# Properties predicted by machine learning for known or invented materials (not simulated directly)

[ML-r2SCAN] Ca5Ir2Bi (space group I4/mcm, tetragonal): formation energy = -0.62 eV per atom
[ML-r2SCAN+rVV10] CsY2CuTePSe2 (space group Cm, monoclinic): formation energy = -1.48 eV per atom
[ML-r2SCAN+rVV10] KP2HS6 (space group C2/c, monoclinic): formation energy = -0.48 eV per atom
[ML-HSE06+D3] (AsO2)TaF6 (space group Cmmm, orthorhombic): formation energy = -2.60 eV per atom
[ML-r2SCAN+rVV10] Cs2NiP2S6 (space group P21/c, monoclinic): formation energy = -0.85 eV per atom
[ML-r2SCAN+U] MnNi4(PO4)3 (space group P4/nmm, tetragonal): formation energy = -2.00 eV per atom
[ML-r2SCAN] Hf6V4O3 (space group Cmcm, orthorhombic): formation energy = -1.33 eV per atom
[ML-r2SCAN] Sr2Zn3Sn (space group Fmmm, orthorhombic): formation energy = -0.41 eV per atom
[ML-r2SCAN] V3Pt (space group Cmmm, orthorhombic): formation energy = -0.41 eV per atom
[ML-r2SCAN] Hf5Al2V7Ga6 (space group Imm2, orthorhombic): formation energy = -0.40 eV per atom
[ML-r2SCAN] Tl2U3HfO12 (space group R-3m, rhombohedral): formation energy = -2.94 eV per atom
[ML-r2SCAN] Nb4AlSb2 (space group I4/mcm, tetragonal): formation energy = -0.38 eV per atom
[ML-r2SCAN+rVV10] Hf4PTe5 (space group C2/m, monoclinic): formation energy = -1.04 eV per atom
[ML-r2SCAN] MgIr2B (space group Pmma): formation energy = -0.47 eV per atom
[ML-r2SCAN] Ni7GaSb2As2 (space group I4/mmm, tetragonal): formation energy = -0.24 eV per atom
[ML-r2SCAN] La5RhPd2 (space group Pbam, orthorhombic): formation energy = -0.64 eV per atom
[ML-r2SCAN+rVV10] SiC2H4F4 (space group P-1): formation energy = -1.50 eV per atom
[ML-r2SCAN] NaIrTl2H6 (space group Fm-3m): formation energy = -0.13 eV per atom
[ML-r2SCAN+rVV10] Sr6As2PCl3 (space group C2/m): formation energy = -1.99 eV per atom
[ML-r2SCAN] Pd3Ge7 (space group C2/m, monoclinic): formation energy = -0.08 eV per atom
[ML-r2SCAN] CNb5Ir2 (space group P-4m2, tetragonal): formation energy = -0.55 eV per atom
[ML-r2SCAN+U] SrCo3Pd4S12 (space group Im-3): formation energy = -0.52 eV per atom
[ML-r2SCANh] Y2MgWO4N2 (space group P21, monoclinic): formation energy = -2.62 eV per atom
[ML-HSE06+D3] Tl2SnBr2 (space group R-3m, rhombohedral): formation energy = -0.55 eV per atom